Task: estimate the ML-r²SCAN shifted to the HSE06 gap result for TlAlCr₂O₈ [C2/m].
Answer: birefringence at 589 nm 0.070

Q: What does ML-r²SCAN shifted to the HSE06 gap give for Na₃Li₃TaNbO₈ [P2₁/c]?
A: The birefringence at 589 nm is 0.047.

Task: estimate the ML-r²SCAN+U shifted to the HSE06 gap result for ZrV₃Co₈Ni₄O₂₄ [P1̄].
Answer: birefringence at 589 nm 0.164

Task: estimate the ML-r²SCAN+rVV10 shifted to the HSE06 gap result for CsRh₂Se₃ [P3̄m1].
Answer: birefringence at 589 nm 1.34